Surrogate-model predictions

Task: estimate the ML-r2SCAN+rVV10 result for FePt (101) grown on Ba4Sb2O (101) (remark: this method failed a lab check: work of separation).
Answer: ideal work of separation 1.5 J/m2

Q: What does ML-r2SCAN+rVV10 give for Ru5Si3 (010) grown on AuSn (10-11)?
A: The ideal work of separation is 2.7 J/m2.

Q: What does ML-r2SCAN+rVV10 give for Ti-terminated Mn5Si3-structured Ti5Si3 (0001) covered by Na (110) (remark: this method has passed no lab check, and failed one on pairs that react)?
A: The ideal work of separation is 1.1 J/m2.

Q: What does ML-r2SCAN+rVV10 give for P63/mmc Zr(10-11) on I4/mmm In(110)?
A: The ideal work of separation is 2.7 J/m2.

Q: What does ML-r2SCAN+rVV10 give for Ta2N (10-10) grown on AlGaN2 (100) [wurtzite (11-20)] (remark: this method failed a lab check: work of separation)?
A: The ideal work of separation is 3.7 J/m2.

Task: estimate the ML-r2SCAN+rVV10 result for Cr3C2 (100) grown on Sr2Ru3O10 (10-1).
Answer: ideal work of separation 5 J/m2

Task: estimate the ML-r2SCAN+rVV10 result for Cu6Sn5 (100) grown on Ca2Si (011) (remark: this method failed a lab check: work of separation).
Answer: ideal work of separation 1.9 J/m2

Task: estimate the ML-r2SCAN+rVV10 result for C40-structured TaSi2 (11−21) covered by Na (110) (remark: this method has passed no lab check, and failed one on pairs that react).
Answer: ideal work of separation 1.3 J/m2

Q: What does ML-r2SCAN+rVV10 give for BaNbO3 (100) grown on SrAg5 (10-10)?
A: The ideal work of separation is 1.2 J/m2.

Q: What does ML-r2SCAN+rVV10 give for ScNi2 (100) grown on Pt2Ge (10-10)?
A: The ideal work of separation is 4.6 J/m2.

Q: What does ML-r2SCAN+rVV10 give for Au(111) on HfO2(111) (baddeleyite structure) (remark: this method failed a lab check: a work of adhesion's change between two substrates)?
A: The ideal work of separation is 0.7 J/m2.

Q: What does ML-r2SCAN+rVV10 give for HfB2 (0001) grown on rhombohedral LaAlO3 (10-11) (remark: this method failed a lab check: work of separation)?
A: The ideal work of separation is 1.9 J/m2.